Al2Sn2O7 [C2/m], (010) surface, from the bulk band edges by ML-r2SCAN meta-GGA => ionization potential 7.5 eV
LaBO3 [I41/amd], (100) surface, from the bulk band edges by ML-r2SCAN meta-GGA => ionization potential 6.3 eV
Ba7HgAl16O32 [P1], (110) surface, from the bulk band edges by ML-HSE06 hybrid DFT => ionization potential 6.5 eV
(101̄) Sr₂CrNbO₆ surface [P2₁/c], from the bulk band edges by ML-HSE06 hybrid DFT => ionization potential 6.3 eV
(001) FeGa₂ScO₆ surface [C2/c], from the bulk band edges by ML-r2SCAN meta-GGA => ionization potential 6.8 eV
(001) C₉H₁₂O₃S surface [P2₁], from the bulk band edges by ML-HSE06 hybrid DFT => ionization potential 6.3 eV
(110) C₂₀H₂₂O₆ surface [C2], from the bulk band edges by ML-r2SCAN meta-GGA => ionization potential 5.7 eV
(120) Li₃WO₄ surface [P2/c], from the bulk band edges by ML-r2SCAN+rVV10 => ionization potential 3.7 eV
(100) Sr₂CaO₃ surface [Pnma], from the bulk band edges by ML-r2SCAN meta-GGA => ionization potential 4.1 eV
(100) I₄H₁₄HgCl₄N₂ surface [P2₁/c], from the bulk band edges by ML-r2SCAN+rVV10 => ionization potential 6.6 eV
Cs5LiS2I2 [P-1], (010) surface, from the bulk band edges by ML-r2SCAN+rVV10 => ionization potential 3.3 eV
(110) CaTcO₄F·2H₂O surface [Cmcm], from the bulk band edges by ML-r2SCAN meta-GGA => ionization potential 7.9 eV
(010) SrP₈ surface [P1̄], from the bulk band edges by ML-HSE06 hybrid DFT => ionization potential 4.7 eV
(0001) Mg₃TeO₆ surface [R3], from the bulk band edges by ML-r2SCAN meta-GGA => ionization potential 6.1 eV
BaCaSiS4 [P21/m], (113) surface, from the bulk band edges by ML-HSE06 hybrid DFT => ionization potential 5.6 eV
(110) Sr₂MnO₄ surface [I4₁/acd], from the bulk band edges by ML-r2SCAN+U => ionization potential 5.5 eV
(100) LiPTeO₅ surface [P2₁/m], from the bulk band edges by ML-HSE06 hybrid DFT => ionization potential 7.4 eV
LaCeBeN3 [P21/m], (30-1) surface, from the bulk band edges by ML-HSE06 hybrid DFT => ionization potential 3.8 eV
(110) CdZnSi₂Sb₄ surface [I4̄], from the bulk band edges by ML-r2SCAN+rVV10 => ionization potential 4.7 eV
(001) Zn₂AlAsO₆ surface [Pnna], from the bulk band edges by ML-r2SCAN meta-GGA => ionization potential 7.4 eV
(101) LiBO₂ surface [I4₁/amd], from the bulk band edges by ML-HSE06 hybrid DFT => ionization potential 7.7 eV
LiPbCoO4 [Imma], (301) surface, from the bulk band edges by ML-r2SCAN+U => ionization potential 6.2 eV
(001) NaGaTe₂ surface [I4̄2d], from the bulk band edges by ML-HSE06 hybrid DFT => ionization potential 5.7 eV
(101) Ba₂FeN₂ surface [I4/mmm], from the bulk band edges by ML-r2SCAN meta-GGA => ionization potential 1.8 eV
(110) AlPO₄ surface [P4̄3m], from the bulk band edges by ML-HSE06 hybrid DFT => ionization potential 10.6 eV
(011̄1) BaMg₂Bi₂ surface [P3̄m1], from the bulk band edges by ML-r2SCAN+rVV10 => ionization potential 3.8 eV
(130) Li₂AlBC₂ surface [Fddd], from the bulk band edges by ML-r2SCAN meta-GGA => ionization potential 3.7 eV
NiCO3 [Pnma], (102) surface, from the bulk band edges by ML-r2SCAN+U => ionization potential 7.3 eV
(001) BaCaCl₄ surface [I4₁/a], from the bulk band edges by ML-r2SCAN+rVV10 => ionization potential 8.0 eV
MnPbF6 [R-3], (0001) surface, from the bulk band edges by ML-r2SCAN+U => ionization potential 8.0 eV
Ta3Cr6In3Mo2O24 [P2], (110) surface, from the bulk band edges by ML-r2SCAN meta-GGA => ionization potential 5.3 eV
(0001) P₂SeTe₂ surface [R3̄m], from the bulk band edges by ML-HSE06 hybrid DFT => ionization potential 4.9 eV